Machine-learning estimates, not calculations

{"compound": "alpha-quartz silicon(IV) oxide", "system": "(As_O + C_Si) complex", "method": "ML-HSE06 hybrid DFT", "remark": "shallow levels aren't counted", "(3+/2+) defect level below the bottom of the conduction band [eV]": 7.09}
{"compound": "4H-SiC", "space_group": "P63mc", "system": "As on C's site next to O on Si's site", "method": "ML-estimated HSE06 hybrid DFT", "remark": "shallow levels aren't counted", "(0/−) defect level above the top of the valence band [eV]": 2.45}
{"compound": "zircon (ZrSiO₄)", "system": "(Sc_Zr + V_O) complex", "method": "ML-predicted HSE06 hybrid DFT", "pair binding energy (neutral pair from neutral constituents, positive means attraction) [eV]": 3.14}
{"compound": "zincblende indium monophosphide", "space_group": "F4̄3m", "system": "(Hf_In + Re_In) complex", "method": "ML-HSE06 hybrid DFT", "remark": "shallow levels aren't counted", "(3+/2+) defect level above the top of the valence band [eV]": 0.29}
{"compound": "A-lanthanum sesquioxide", "system": "(Cd_La + P_O) complex", "method": "ML-HSE06 hybrid DFT", "pair binding energy (Cd_La⁻ + P_O⁵⁺ ⇌ (Cd_La–P_O)⁴⁺, positive means attraction) [eV]": 2.43}
{"compound": "cubic yttrium sesquioxide", "space_group": "Ia3̄", "system": "(Be_Y + Cd_Y) complex", "method": "ML-HSE06 hybrid DFT", "pair binding energy (E_F = E_v + E_g/2, positive means attraction) [eV]": 0.07}
{"compound": "rutile germanium(IV) oxide", "system": "(Ga_Ge + Li_Ge) complex", "method": "ML-HSE06 hybrid DFT", "remark": "shallow levels aren't counted", "(+/0) defect level above the top of the valence band [eV]": 0.4}
{"compound": "monoclinic zirconium(IV) oxide", "space_group": "P2₁/c", "system": "(Sr_Zr + Oᵢ) complex", "method": "ML-HSE06 hybrid DFT", "pair binding energy (Fermi level at the host's own trapped hole's level, positive means attraction) [eV]": 0.2}
{"compound": "zincblende gallium monoarsenide", "system": "(Hᵢ + Liᵢ) complex", "method": "surrogate HSE06 hybrid DFT", "pair binding energy (Hᵢ⁻ + Liᵢ⁺ ⇌ (Hᵢ–Liᵢ)⁰, positive means attraction) [eV]": 0.8}
{"compound": "2H-MoS2", "space_group": "P63/mmc", "system": "Be on Mo's site next to interstitial H", "method": "ML-estimated HSE06 hybrid DFT", "pair binding energy (n-type limit, E_F = E_c, positive means attraction) [eV]": 1.14}
{"compound": "indium gallium zinc oxide", "space_group": "P2/m", "system": "(V_In + Oᵢ) complex, ordered alloy phase", "method": "ML-HSE06 hybrid DFT", "pair binding energy (V_In⁰ + Oᵢ⁺ + h⁺ ⇌ (V_In–Oᵢ)²⁺, positive means attraction) [eV]": 2.72}
{"compound": "anatase TiO2", "space_group": "I41/amd", "system": "Li on Ti's site next to interstitial Li", "method": "surrogate HSE06 hybrid DFT", "remark": "shallow levels aren't counted", "(+/0) defect level above the top of the valence band [eV]": 1.18}
{"compound": "bromellite (beryllium monoxide)", "system": "(Cu_Be + P_Be) complex", "method": "ML-HSE06 hybrid DFT", "pair binding energy (Cu_Be⁻ + P_Be³⁻ ⇌ (Cu_Be–P_Be)⁴⁻, positive means attraction) [eV]": -0.84}
{"compound": "monoclinic hafnium(IV) oxide", "system": "(Ca_Hf + Ni_Hf) complex", "method": "estimated HSE06 hybrid DFT", "pair binding energy (neutral pair from neutral constituents, positive means attraction) [eV]": 1.03}
{"compound": "B4 zinc monoxide", "system": "(Feᵢ + Hᵢ) complex", "method": "ML-predicted HSE06 hybrid DFT", "pair binding energy (neutral pair from neutral constituents, positive means attraction) [eV]": 0.25}
{"compound": "Ga2O3", "space_group": "C2/m", "system": "H migration by the interstitial mechanism, β-phase, charge -1", "method": "ML-predicted r2SCAN meta-GGA", "migration barrier [eV]": 1}